Ag$_{12}$PdPtS$_8$ (C2/m) | ML-r2SCAN meta-GGA | electron m* (∥ c): 0.48 mₑ
RaSeO$_3$ (Pnma) | ML-r2SCAN meta-GGA | electron m* (∥ c): 2.43 mₑ
Bi$_2$SeTe$_2$ (R-3m) | ML-r2SCAN+rVV10 | electron m* (∥ c): 0.46 mₑ
K$_2$Ba$_3$Bi$_2$Pb$_2$ (Pnma) | ML-r2SCAN+rVV10 | electron m* (∥ c): 0.81 mₑ
Li$_4$Sc$_3$InSe$_8$ (R-3m) | ML-r2SCAN meta-GGA | electron m* (∥ c): 0.70 mₑ
KAlAsH (P6$_3$mc) | ML-r2SCAN meta-GGA | electron m* (∥ c): 0.88 mₑ
SrSnTeS$_2$ (P-1) | ML-r2SCAN meta-GGA | electron m* (∥ c): 0.40 mₑ
PbMoF$_4$ (I4/mcm) | ML-r2SCAN+U | electron m* (∥ c): 0.60 mₑ
ZnVAsO$_6$ (P312) | ML-r2SCAN meta-GGA | electron m* (∥ c): 3.1 mₑ
Fr$_2$NiH$_4$ (I4/mmm) | ML-r2SCAN meta-GGA | electron m* (∥ c): 0.74 mₑ
KBa$_2$Cd$_2$Sb$_2$P (Pnma) | ML-r2SCAN+rVV10 | electron m* (∥ c): 0.88 mₑ
SrPtF$_6$ (P-31c) | ML-r2SCAN+U | electron m* (∥ c): 4.7 mₑ
AgScSnS$_3$ (Pnma) | ML-r2SCAN+rVV10 | electron m* (∥ c): 1.20 mₑ
Sr$_3$(LuO$_3$)(PO$_4$) (P6$_3$mc) | ML-r2SCAN meta-GGA | electron m* (∥ c): 0.57 mₑ
CaGeSe$_2$ (Pmc2$_1$) | ML-r2SCAN+rVV10 | electron m* (∥ c): 0.42 mₑ
thallium silver iridium chloride (Tl2AgIrCl6) (P-3m1, #164) | ML-r2SCAN+rVV10 | electron m* (∥ c): 1.67 mₑ